Surrogate-model predictions

estimated r²SCAN+rVV10 predicts that a film of V2GaC (10-10) on Cr3C2 (101) has a work of interfacial separation of 4.5 J/m2.

estimated r²SCAN+rVV10 predicts that a film of PrMg2 (111) on Ti8C5 (0001) has a work of interfacial separation of 2.9 J/m2.